Estimated by a model fitted to DFT

| Formula | Functional | Remark | Work of separation [J/m²] |
|---|---|---|---|
| tetragonal FePd (101) deposited on orthorhombic CaAg (010) | ML-r2SCAN+rVV10 | - | 2.37 |
| Pt3Sn (111) on top of orthorhombic perovskite-structured LaGaO3 (120) | ML-r2SCAN+rVV10 | this method failed a lab check: a work of adhesion's change between two substrates | 1.31 |
| A15 Cr3Si (111) deposited on cubic RbCl (100) | ML-r2SCAN+rVV10 | this method failed a lab check: work of separation | 0.58 |
| cubic Pd13Te3 (100) deposited on anti-K2NiF4-type Ca4Bi2O (001) | ML-r2SCAN+rVV10 | this method failed a lab check: work of separation | 1.79 |
| Fm-3m GdSb(100) on Cmcm InBr(010) | ML-r2SCAN+rVV10 | this method failed a lab check: work of separation | 0.82 |
| zinc-blende BN (111)B deposited on cubic C (111) | ML-r2SCAN+rVV10 | - | 4.96 |
| tetragonal NbAs (001) deposited on hexagonal Hf3Al3C5 (0001) | ML-r2SCAN+rVV10 | - | 3.42 |
| cubic ZrMo2 (111) deposited on hexagonal MoTe2 (0001) | ML-r2SCAN+rVV10 | this method failed a lab check: work of separation | 1.63 |
| R-3c Zr3O(10-11) on Pbca ZnSb(100) | ML-r2SCAN+rVV10 | this method failed a lab check: work of separation | 2.51 |
| Cu3Au(111) on BaO-ended BaSnO3(001) (cubic perovskite structure) | ML-r2SCAN+rVV10 | this method failed a lab check: a work of adhesion's change between two substrates | 0.87 |
| Fe (110) on top of FeB-structured TiSi (001) | ML-r2SCAN+rVV10 | this method has passed no lab check, and failed one on pairs that react | 3.95 |
| full-Heusler Co2FeAl (100) deposited on orthorhombic ThS2 (100) | ML-r2SCAN+rVV10 | this method failed a lab check: work of separation | 2.47 |